Estimated by a model fitted to DFT

Crystal; Method; Remark; Work of separation [J/m²]
P42/mnm MoO2(100) on Amm2 BaTiO3(100); ML-estimated r²SCAN+rVV10; this method failed a lab check: work of separation; 1
C15 ScNi2(110) on a tetragonal Cu2HgSiTe4(110) substrate; ML-estimated r²SCAN+rVV10; this method failed a lab check: work of separation; 2.5
Fm-3m LuS(100) on P4/mmm FePt(101); ML-estimated r²SCAN+rVV10; -; 2.5
film of Ag(111) on SnO(001); ML-estimated r²SCAN+rVV10; this method failed a lab check: a work of adhesion's change between two substrates; 0.9
hexagonal Sr(10-11) on a TiSi2(001) [Cmcm] substrate; ML-estimated r²SCAN+rVV10; -; 1.5
fcc Pt(111) on an orthorhombic BaZnOS(010) substrate; ML-estimated r²SCAN+rVV10; this method failed a lab check: work of separation; 1.4
cubic TiIr3(110) on a marcasite-type NiSb2(010) substrate; ML-estimated r²SCAN+rVV10; -; 3.3
hexagonal Al5C3N(0001) on a cubic Rb2PtCl6(111) substrate; ML-estimated r²SCAN+rVV10; -; 0.5